an ML model of the study of a defect (r2SCAN, against HSE06's band edges) gives Au on Al's site in MgAl2GeP4 (space group P21/c) (remark: further charges may be stable) a defect's formation energy in mid-gap, under the growth that favours it of 2.2 eV.

ML-r2SCAN+rVV10 with HSE06 band edges gives the V2O5 (001) (shcherbinaite type)–Pt (111) interface an electron barrier of 0.5 eV.

ML-r2SCAN+rVV10 predicts that C17H10BrITa3 (space group P212121) has a hole mass of 6 m_e.

ML-hybrid DFT (HSE06) predicts that a substitutional fluorine impurity at the oxygen site (F(O)) in KC3O4N3 (space group C2/m) (remark: further charges may be stable) has a transition level above valence band (+1/0) of 0.4 eV.

ML-DFT-PBEsol predicts that Hf3Zr4Ga3As3N6 (space group P4/mmm) has a bulk modulus of 126 GPa.

ML-r2SCAN with HSE06's shift predicts that amorphous Ta44Bi39Ti12Nb5 oxide (remark: a learned potential made the glass; this method failed a lab check) has an estimated Tauc gap of 4.0 eV.

ML-r2SCAN with HSE06 band edges gives Zr3Ir/InGaP2 (110) (remark: this method failed a lab check) an electron barrier of 0.8 eV.

ML-hybrid DFT (HSE06) predicts that the (010) surface of Ga(SO4)F (space group P-1) (from the bulk band edges) has an ionization potential of 10.9 eV.